Approximate values from a learned model for real and hypothetical materials

## Sr2CoTaO6 (Fm-3m)
ML-r2SCAN results
shear modulus of elasticity: 120 GPa

## O8TiZr3 (C2/m, monoclinic), vacancy-mediated oxygen self-diffusion, ion charge: -2, path: the easiest
ML-HSE06 on a learned potential's paths results
E_mig: 0.7 eV

## NaAs3 (P4/mbm), Mg on Na's site
an ML model of the study of a defect (r2SCAN, against HSE06's band edges) results
remark: further charges may be stable
defect formation energy (DFE) with E_F at the center of the band gap, under defect-favoring growth conditions: 0.9 eV

## Ta3Te4 (P63/m, hexagonal)
ML-r2SCAN+rVV10 results
formation enthalpy: -0.4 eV atom⁻¹

## zirconium diboride (P6/mmm, hexagonal)
ML-PBEsol with spin–orbit coupling results
intrinsic resistivity at 300 K: 6 μΩ-cm

## K4O5U (I4/m, tetragonal), V(U)
ML-r2SCAN with HSE06 band edges results
remark: further charges may be stable
charge-state transition level (1+/0) referenced to the VBM: 1.6 eV

## Hf8Mn3Cr9Si4 (Imm2), (101) surface
ML-r2SCAN results
work function: 3.7 eV

## Nb (100)/RbI (100) stack
ML-r2SCAN+rVV10 with HSE06 band edges results
remark: this method failed a lab check
electron barrier height: 0.7 eV

## MgZnO (12.5% Mg)/MgZnO (18.75% Mg) interface, (0001) orientation, at the in-plane lattice constant of GaN
ML-HSE06 with spin–orbit coupling results
remark: this method failed a lab check
valence-band edge of Mg0.125Zn0.875O above that of Mg0.1875Zn0.8125O: 0.1 eV

## Li4AuOBr (I4mm)
ML-r2SCAN+rVV10 results
m_e*: 0.3 m0

## Al8InIrY3Zn10 (Pmmm, orthorhombic)
ML-r2SCAN results
predicted energy band gap: 0.0 eV

## KNbO3/Sr0.5Pb0.5Zr0.5Ge0.5O3 interface, (001) orientation, at the in-plane lattice constant of LaAl0.25In0.75O3
an ML model of a dielectric-dependent hybrid with spin–orbit coupling results
remark: this method failed a lab check
conduction-band edge of Sr0.5Pb0.5Zr0.5Ge0.5O3 above that of KNbO3: 2.2 eV

## β-(In0.25Ga0.75)2O3/β-(Al0.75Ga0.25)2O3 interface, (−201) orientation, at the in-plane lattice constant of β-Al1.5Ga0.5O3
an ML model of a dielectric-dependent hybrid with spin–orbit coupling results
remark: this method failed a lab check
conduction-band edge of β-Al1.5Ga0.5O3 above that of β-In0.5Ga1.5O3: 1.7 eV

## SrAg6Au6 (Immm), (010) surface
ML-RPBE results
RPBE-calculated oxygen adsorption energy ΔE_O*: 1.4 eV

## amorphous Ga42In36Sn22 oxide
ML-r2SCAN results
remark: a learned potential made the glass
static dielectric constant: 14

## Al4GeLa2Ni3 (P-4m2, tetragonal)
ML-r2SCAN results
ω_p: 3.8 eV

## amorphous Y69Al19Hf12 oxide
ML-r2SCAN with HSE06's shift results
remark: a learned potential made the glass; this method failed a lab check
predicted Tauc gap: 5.5 eV

## amorphous Ge15Si22As12Se51
an ML model of a learned potential results
mass density: 3.7 g/cc

## Hf7Mg8ZnO23 (P-31m)
ML-HSE06 results
electronic dielectric constant: 3.5

## vanadyl arsenate (Pnma, orthorhombic)
ML-r2SCAN results
remark: without LO-TO splitting
maximum zone-center phonon frequency (no LO-TO splitting): 1068 cm^-1

## PtSiZr(101) surface (Pnma, orthorhombic)
ML-PBEsol results
specific surface energy: 2.3 J/m^2

## Cs2H6Ni (Fm-3m, cubic)
ML-HSE06 results
electronic dielectric constant: 2.7

## C2MoTi3 (R-3m, rhombohedral), vacancy-mediated titanium self-diffusion, path: the easiest
ML-r2SCAN on a learned potential's paths results
E_mig: 2.6 eV

## O8V2W (Cm, monoclinic), N(O)
ML-r2SCAN with HSE06 band edges results
remark: further charges may be stable
charge-state transition level (1+/0) referenced to the VBM: 0.5 eV

## holmium oxyfluoride (R-3m, rhombohedral)
ML-r2SCAN results
hole effective mass: 2.8 m0

## Gd2ScIr2O2 (I4/mmm), (001) surface
ML-r2SCAN results
specific surface energy: 1.0 J/m^2

## In4(SiO3)Cl6·H2O (P21/m, monoclinic), V(O)⁰, under oxygen-rich conditions
ML-r2SCAN+rVV10 results
defect formation enthalpy ΔH_f: 4.1 eV

## Be11Cd3Te14 (P-4m2, tetragonal)
ML-r2SCAN+rVV10 results
m_e*: 0.5 m0

## BiGaO3/Ba0.5Sr0.5TiO3 interface, (001) orientation, at the in-plane lattice constant of Ba0.5Pb0.5TiO3
an ML model of a dielectric-dependent hybrid with spin–orbit coupling results
remark: this method failed a lab check
conduction-band edge of Ba0.5Sr0.5TiO3 above that of BiGaO3: -0.4 eV

## TiTaNi3 (C2/m), (11-3) surface
ML-r2SCAN results
work function: 4.5 eV

## Ag2CdO3SSn (Cm, monoclinic)
ML-r2SCAN+rVV10 results
hole effective mass: 1.4 m0

## Ga2HfMgN4 (I-42m, tetragonal)
ML-r2SCAN results
bulk elastic modulus: 164 GPa